Estimated by a model fitted to DFT

Task: estimate the ML-r2SCAN+rVV10 result for Pm3̄m NiAl (110) on top of P2₁3 PtAl (100).
Answer: work of separation W_sep 2.88 J m⁻²

Task: estimate the ML-r2SCAN+rVV10 result for P4/mmm TiAl (110) on top of I4̄2d ZnSnAs₂ (110) (remark: this method failed a lab check: work of separation).
Answer: work of separation W_sep 1.96 J m⁻²

Q: What does ML-r2SCAN+rVV10 give for Fm3̄m Pt (111) on top of R3̄m KTbS₂ (0001) (remark: this method failed a lab check: work of separation)?
A: The work of separation W_sep is 0.51 J m⁻².

Task: estimate the ML-r2SCAN+rVV10 result for the Sb (0001)–TiAl-terminated Ti₃AlC (001) interface (remark: this method has passed no lab check, and failed one on pairs that react).
Answer: work of separation W_sep 1.27 J m⁻²

Q: What does ML-r2SCAN+rVV10 give for Im3̄m Ta (100) on top of P3̄m1 Mg₃Sb₂ (011̄1) (remark: this method failed a lab check: work of separation)?
A: The work of separation W_sep is 2.14 J m⁻².

Task: estimate the ML-r2SCAN+rVV10 result for Pm3̄m Ti₃InN (111) on top of Fd3̄m ZnFe₂O₄ (111) (remark: this method failed a lab check: work of separation).
Answer: work of separation W_sep 3.12 J m⁻²

Task: estimate the ML-r2SCAN+rVV10 result for Pbca HfO2(010) on R-3m B6O(01-12).
Answer: work of separation W_sep 3.5 J m⁻²

Task: estimate the ML-r2SCAN+rVV10 result for C2/m Pt₃Si (110) on top of Fm3̄m LaSb (100).
Answer: work of separation W_sep 2.19 J m⁻²

Task: estimate the ML-r2SCAN+rVV10 result for Cmcm ScGe (001) on top of I4₁/a HfGeO₄ (001) (remark: this method failed a lab check: work of separation).
Answer: work of separation W_sep 1.88 J m⁻²

Q: What does ML-r2SCAN+rVV10 give for Pm-3m SrTl(110) on C2/m CuAl(001)?
A: The work of separation W_sep is 2.15 J m⁻².

Task: estimate the ML-r2SCAN+rVV10 result for Pm3̄m CoAl (110) on top of Aea2 Si₂CN₄ (100) (remark: this method failed a lab check: work of separation).
Answer: work of separation W_sep 1.6 J m⁻²

Task: estimate the ML-r2SCAN+rVV10 result for Fm3̄m SrF₂ (110) on top of Fddd Ag₂SeO₄ (011).
Answer: work of separation W_sep 0.72 J m⁻²

Task: estimate the ML-r2SCAN+rVV10 result for Im-3m Mo(110) on Fm-3m DyH2(110).
Answer: work of separation W_sep 2.52 J m⁻²

Task: estimate the ML-r2SCAN+rVV10 result for P4₂/mnm GeO₂ (110) on top of Pm3̄m BaSnO₃ (110).
Answer: work of separation W_sep 1.04 J m⁻²

Task: estimate the ML-r2SCAN+rVV10 result for P6₃mc BeO (101̄0) on top of Pm3̄m TlCl (100).
Answer: work of separation W_sep 0.22 J m⁻²

Q: What does ML-r2SCAN+rVV10 give for I4/mmm VNi₃ (001) on top of Cmcm FeAl₆ (111)?
A: The work of separation W_sep is 4.35 J m⁻².

Q: What does ML-r2SCAN+rVV10 give for R-3m HgIn(01-12) on P3121 BeF2(10-10) (remark: this method failed a lab check: work of separation)?
A: The work of separation W_sep is 0.45 J m⁻².

Task: estimate the ML-r2SCAN+rVV10 result for the AgMg (110)–Nb-terminated Nb₂AlC (0001) interface (remark: this method has passed no lab check, and failed one on pairs that react).
Answer: work of separation W_sep 3.29 J m⁻²

Q: What does ML-r2SCAN+rVV10 give for I4/m Zr5Te4(110) on I4/mmm TiGa3(001)?
A: The work of separation W_sep is 1.75 J m⁻².

Task: estimate the ML-r2SCAN+rVV10 result for Fd3̄m YPt₂ (110) on top of Pnma GdAlO₃ (001) (remark: this method failed a lab check: work of separation).
Answer: work of separation W_sep 2.24 J m⁻²

Q: What does ML-r2SCAN+rVV10 give for Pm-3n V3Sb(111) on Pm-3m LaPb3(111)?
A: The work of separation W_sep is 2.38 J m⁻².

Q: What does ML-r2SCAN+rVV10 give for Fm3̄m Co (111) on top of P2₁3 PtAl (110)?
A: The work of separation W_sep is 3.23 J m⁻².

Q: What does ML-r2SCAN+rVV10 give for I4/mmm Ba₄Sb₂O (001) on top of Pnma ScAlO₃ (100)?
A: The work of separation W_sep is 0.68 J m⁻².

Task: estimate the ML-r2SCAN+rVV10 result for Fm3̄m ScB₁₂ (111) on top of P6₃mc BeO (0001)A (remark: this method failed a lab check: work of separation).
Answer: work of separation W_sep 3.1 J m⁻²